Estimates for ideal, clean interfaces

Calculations on Pm-3m NbIr3(110) on Fdd2 Sr3P4(010) with surrogate r2SCAN+rVV10 (remark: this method failed a lab check: work of separation) yield a work of separation of 3.44 J/m2.
With surrogate r2SCAN+rVV10, we obtain for a cubic lead selenide (100)/rhombohedral RbNdSe2(0001) junction a work of separation of 0.24 J/m2.
Calculations on a L12 CuAu3(110)/hexagonal dysprosium(0001) junction with surrogate r2SCAN+rVV10 yield a work of separation of 3.64 J/m2.
With surrogate r2SCAN+rVV10, we obtain for P6/mmm LaGa2(0001) on Pnma Ru2Si(010) a work of separation of 3.11 J/m2.
With surrogate r2SCAN+rVV10, we obtain for an orthorhombic indium monosulfide (010)/monoclinic Sb2AsS2(20-1) junction a work of separation of 0.32 J/m2.
Calculations on a tetragonal MnIr(101)/hexagonal holmium(10-10) junction with surrogate r2SCAN+rVV10 yield a work of separation of 3.44 J/m2.
With surrogate r2SCAN+rVV10, we obtain for a tetragonal Sr2ZnN2(001)/cubic calcium sulfide (100) junction a work of separation of 1.46 J/m2.
With surrogate r2SCAN+rVV10, we obtain for Pm-3m Cu3Au(110) on P-4m2 Si3Ge(110) [diamond structure (100)] (remark: this method failed a lab check: work of separation) a work of separation of 2.69 J/m2.
With surrogate r2SCAN+rVV10, we obtain for Pm-3m RuAl(100) on Pm-3m CsCl(100) (remark: this method failed a lab check: work of separation) a work of separation of 0.93 J/m2.
With surrogate r2SCAN+rVV10, we obtain for a trigonal calcium magnesium nitride (0001)/scheelite-type hafnium germanate (112) junction a work of separation of 2.05 J/m2.
Calculations on the FeSi-type rhodium silicide (001)/aluminum(001) interface with surrogate r2SCAN+rVV10 (remark: this method has passed no lab check, and failed one on pairs that react) yield a work of separation of 2.58 J/m2.
With surrogate r2SCAN+rVV10, we obtain for Cmcm YGe3(010) on P63/mmc Zr2InN(0001) a work of separation of 4.36 J/m2.